Calculated results with some random noise added

{"formula": "baddeleyite-type hafnium dioxide", "case": "hafnium-site titanium next to oxygen-site carbon (Ti_Hf–C_O)", "xc": "approximate HSE06", "remark": "C_O–Ti_Hf(+6) may not be converged; the host may rearrange around C_O(+6); C_O(+6) may not be converged", "binding energy (positive if they attract) (Fermi level at the host's own trapped hole's level) [eV]": 0.61}
{"formula": "wurtzite AlN", "sg": "P63mc", "case": "Y on Al's site next to Y on Al's site", "xc": "approximate HSE06", "transition level above valence band (+1/0) [eV]": -0.15}